Machine-learning estimates for real and hypothetical materials (not simulated directly).

K(110) on top of B2O3(01−11) / ML-r2SCAN+rVV10 with HSE06 band edges / Schottky barrier Φn: 1.4 eV
interface between crystalline VWN2 and a-HfO2, with 7 O/nm² at the interface / ML-r²SCAN (remark: a learned potential made the glass) / ideal work of separation with unrelaxed surfaces: 3.8 J m⁻²
CuPd(110) on top of MoSi2(110) / ML-r2SCAN+rVV10 (remark: this method failed a lab check) / interfacial cleavage energy: 3.8 J m⁻²
Rb2CoSe2 [Ibam] / ML-r2SCAN+rVV10 and HSE06 / static k value: 7
Li4Al6B3P9O40 [P63/m] / ML-r²SCAN / electron band mass: 3 m_0
Ta0.9La0.1O2.4 glass / ML-r2SCAN+rVV10 (remark: a learned potential made the glass) / modulus of elasticity in tension: 88 GPa
PbTi3O7 [P21/m] / ML-HSE06 with spin-orbit coupling / estimated Eg: 3.2 eV
R3c BiFeO3(11-20) on C2/c CaAl4O7(100) / ML-r2SCAN+rVV10 with HSE06 band edges / band offset VBM(BiFeO3) − VBM(CaAl4O7): 0.6 eV
Ba7Sc7MnF45 [R-3m] / ML-r²SCAN / modulus of elasticity in shear: 27 GPa
MgIrTa [Cmce] / ML-r²SCAN / estimated Eg: 0.0 eV
K0.5Ag0.5NbO3/KNbO3 on SrZr0.75Hf0.25O3(001) / an ML model of a dielectric-dependent hybrid+SOC (remark: this method failed a lab check) / band offset VBM(K0.5Ag0.5NbO3) − VBM(KNbO3): 0.1 eV
Ge23In13Se54Te10 glass / ML-r²SCAN (remark: a learned potential made the glass) / static dielectric constant ε0: 14
WIr3 deposited on SiGe(110) / ML-r2SCAN with HSE06 band edges (remark: this method failed a lab check) / Schottky barrier Φn: 0.7 eV
ThPo7O16 [Pnma] / ML-r²SCAN / modulus of elasticity in shear: 49 GPa
a-Ca2Sc2O5/InAs heterojunction / ML-r2SCAN with hybrid band edges (remark: a learned potential made the glass; this method failed a lab check) / ΔEc (Ca2Sc2O5 relative to InAs): 3.3 eV
KTlBeBr4 [P21/m] / ML-r2SCAN+rVV10 / estimated Eg: 4.4 eV
HfReC2 (10-11) surface [P63/mmc] / ML-r²SCAN / work function: 3.8 eV
NaInTe2 (10-14) surface [R-3m], from the bulk band edges / ML-HSE / ionization potential (IP): 5.3 eV
ScCo2Mo8W6Au3 [Cm] / ML-r²SCAN / ΔEf: 0.0 eV/atom
Pnnm RuAs2(010) on P63/mmc BN(0001) / ML-r2SCAN+rVV10 with HSE06 band edges / band offset VBM(RuAs2) − VBM(BN): 1.0 eV
Zr9CdNiBi2O25 [P-1] / ML-r2SCAN+U / bulk elastic modulus: 169 GPa
Bi2SnO4 [Pnma] / ML-B3LYP (remark: without LO-TO splitting) / maximum zone-center phonon frequency (no LO-TO splitting): 601 1/cm
Li4Rh [I4/m], (100) surface / ML-r²SCAN / work function: 2.8 eV
LaAcRuH6 [P31c] / ML-HSE / estimated Eg: 2.0 eV